Estimated by a model fitted to DFT

cubic ZnS (110) on Lu2Sn2O7 (110)
functional: ML-predicted r²SCAN+rVV10
W_sep: 0.9 J m-2

P-3m1 La2O2S(0001) on I4/mcm CsN3(110)
functional: ML-predicted r²SCAN+rVV10
W_sep: 0.2 J m-2

SnO2 (101) on InPS4 (100)
functional: ML-predicted r²SCAN+rVV10
W_sep: 0.7 J m-2

Ba (110)/YVO4 (110) interface
functional: ML-predicted r²SCAN+rVV10
remark: this method failed a lab check: a work of adhesion's change between two substrates
W_sep: 1.1 J m-2

Pm-3m PdCu3(100) on I4/mcm Mo2B(211)
functional: ML-predicted r²SCAN+rVV10
W_sep: 3.9 J m-2

TiP2S6 (100) on MgSe (100)
functional: ML-predicted r²SCAN+rVV10
W_sep: 0.2 J m-2

BaNiO3 (11-20) on OsSi (100)
functional: ML-predicted r²SCAN+rVV10
W_sep: 2.1 J m-2

I4/mcm Ir3Si(001) on Fm-3m LaMg3(100)
functional: ML-predicted r²SCAN+rVV10
W_sep: 3.9 J m-2

Na3Sb (10-10) on YScO3 (110)
functional: ML-predicted r²SCAN+rVV10
W_sep: 1.1 J m-2

cubic CdSe (110) on ScNiSb (110)
functional: ML-predicted r²SCAN+rVV10
W_sep: 1.7 J m-2

BaAu2P4 (011) on BaAgP (10-12)
functional: ML-predicted r²SCAN+rVV10
W_sep: 1.2 J m-2

C2/c Ta2O5(100) on P42/mnm CoF2(101)
functional: ML-predicted r²SCAN+rVV10
W_sep: 2.2 J m-2